Task: estimate the ML-r2SCAN result for platinum dissolved at low concentration in Nb.
Answer: solution energy referenced to the solute's elemental chemical potential -1.91 eV

Task: estimate the ML-r2SCAN result for copper dissolved at low concentration in Ag.
Answer: solution energy referenced to the solute's elemental chemical potential 0.42 eV

Task: estimate the ML-r2SCAN result for barium dissolved at low concentration in Au.
Answer: solution energy referenced to the solute's elemental chemical potential -0.27 eV

Q: What does ML-r2SCAN+rVV10 give for zinc dissolved at low concentration in Ir (P6_3/mmc)?
A: The solution energy referenced to the solute's elemental chemical potential is -0.11 eV.